{"formula": "rubidium sodium cobalt oxide Rb3NaCo4O8", "sg": "P21/m", "xc": "ML-r2SCAN, without spin-orbit coupling, over all directions", "electron band mass [m₀]": 5}
{"formula": "amorphous Zr62B26Nb12", "xc": "ML-r²SCAN", "remark": "a learned potential made the glass; the modulus is about 15% above a fully relaxed glass's", "tensile modulus [GPa]": 104}
{"formula": "SbGeSe4", "sg": "P2/m", "xc": "ML-r2SCAN+D4", "shear modulus [GPa]": 16}
{"formula": "interface of InxGa1−xP (x = 0.9375) with InxGa1−xSb (x = 0.1875), strained to InP (001)", "xc": "ML-HSE06 with spin–orbit coupling", "remark": "this method failed a lab check", "hole barrier from the first layer into the second layer [eV]": -1.3}
{"formula": "intermetallic ScBe13", "sg": "R-3", "xc": "ML-r²SCAN", "intrinsic resistivity at 300 K [μΩ·cm]": 12}
{"formula": "ZrSiSe/1L GeS junction", "xc": "ML-r2SCAN+rVV10", "ideal work of separation (unrelaxed) [J m⁻²]": 0.3}
{"formula": "interface of HgxMg1−xS (x = 0.0625) with In0.1875Al0.125Ga0.6875As0.8125P0.1875, strained to Ge (110)", "xc": "ML-HSE06 with spin–orbit coupling", "remark": "this method failed a lab check", "electron barrier from the first layer into the second layer [eV]": -0.1}
{"formula": "tetragonal Cu2CdSnS4(001) deposited on cubic GaAs(100), lattice match 2", "xc": "ML-r2SCAN+rVV10 with HSE06 band edges", "hole barrier from the film into the substrate [eV]": -1.2}
{"formula": "LaAlO3/K0.5Ag0.5Ta0.75Sb0.25O3 on CaTiO3(001)", "xc": "an ML model of a dielectric-dependent hybrid with spin–orbit coupling", "remark": "this method failed a lab check", "hole barrier from the first layer into the second layer [eV]": -0.3}
{"formula": "non-crystalline 62.6Al2O3–11.3B2O3–17.4SrO–8.7SiO2 (mol%)", "xc": "ML-r2SCAN+rVV10", "remark": "a learned potential made the glass", "formation energy E_f [eV/atom]": -3.1}
{"formula": "BaGeAs3Pd2", "sg": "I-42m", "xc": "ML-r²SCAN", "shear modulus [GPa]": 27}
{"formula": "CsSCN", "sg": "Pnma", "case": "H_i center", "xc": "ML-r2SCAN+rVV10 with HSE06 band edges", "remark": "further charges may be stable", "(+/0) charge transition level above the VBM [eV]": 2.6}
{"formula": "SrBiAlTiO6", "sg": "R3", "xc": "ML-r²SCAN", "predicted Eg [eV]": 3.3}
{"formula": "Ca2Zr4Ge2Pt6W3", "sg": "P4/mmm", "case": "(111) surface", "xc": "ML-r²SCAN", "work function Φ [eV]": 3.8}
{"formula": "crystalline Hf3TiC4 on amorphous ZrO2", "xc": "ML-r²SCAN", "remark": "a learned potential made the glass", "work of separation W_sep without relaxation [J m⁻²]": 2.1}
{"formula": "yttrium cobalt antimonide Y5CoSb4", "sg": "R-3m", "xc": "ML-r2SCAN+rVV10", "shear modulus [GPa]": 39}
{"formula": "V3B2/ZnO(0001) metal-semiconductor junction", "xc": "ML-r2SCAN with HSE06 band edges", "remark": "this method failed a lab check", "Schottky barrier Φn [eV]": -0.7}
{"formula": "B17H15N3", "sg": "P-1", "xc": "ML-r2SCAN+rVV10", "hole mass [m₀]": 12}
{"formula": "titanium indium germanide TiIn2Ge", "sg": "Cmcm", "xc": "ML-GGA-PBEsol", "ΔEf [eV/atom]": -0.2}
{"formula": "non-crystalline 83.7HfO2–12.8Y2O3–3.5La2O3 (mol%)", "xc": "ML-r2SCAN+rVV10", "remark": "a learned potential made the glass", "tensile modulus [GPa]": 135}
{"formula": "intermetallic Zr4Rh", "sg": "I4/m", "xc": "ML-r²SCAN", "bulk modulus K [GPa]": 111}
{"formula": "Sr3Sb4Te5Pb8S12", "sg": "P-3m1", "case": "at 300 K", "xc": "ML-r2SCAN+rVV10", "kL (no isotope scattering) [W/(m·K)]": 1.0}
{"formula": "Ti2AlC", "sg": "R3m", "case": "C and Ti on each other's sites, charge: 0", "xc": "ML-r²SCAN", "formation energy of a close antisite pair [eV]": 10.0}
{"formula": "non-crystalline Ge30Si20Te23Se27", "xc": "ML-r2SCAN+D3", "remark": "a learned potential made the glass", "energy of formation [eV/atom]": 0.0}
{"formula": "K2Rb2H4C6S5O5", "sg": "P21/c", "xc": "ML-r²SCAN", "total (electronic + ionic) dielectric constant": 5.5}
{"formula": "Sc9IBr2O12", "sg": "R3m", "xc": "ML-r²SCAN", "predicted Eg [eV]": 2.1}
{"formula": "Sc20Sb16TeSe3", "sg": "R-3m", "case": "(10-17) surface", "xc": "an ML model of the study of adsorption in HSE06 (starting from r2SCAN's structures)", "adsorption energy E_ads of C at the HSE06 level [eV]": 3.4}
{"formula": "GaFe2Ni4Ge3W6", "sg": "Pm", "xc": "ML-r²SCAN", "predicted Eg [eV]": 0.0}
{"formula": "monoclinic ZnSiO3(110) deposited on trigonal SiO2(10-10)", "xc": "ML-r2SCAN+rVV10 with HSE06 band edges", "hole barrier from the film into the substrate [eV]": 0.8}
{"formula": "Zn2In3Si2Ru2Rh4", "sg": "P63/mmc", "xc": "ML-r²SCAN", "ΔEf [eV/atom]": -0.4}
{"formula": "Gd2Zn17", "sg": "R-3m", "xc": "ML-r²SCAN", "free-carrier plasma frequency [eV]": 4.0}
{"formula": "intermetallic Ir2AuIn4", "sg": "R-3m", "xc": "ML-r²SCAN", "shear modulus [GPa]": 31}